Surrogate-model predictions (not first-principles results).

compound	symmetry	theory	estimated band-gap energy [eV]
Al2 Bi6 Ca5	Pbam, no. 55	ML-r2SCAN+rVV10	0.0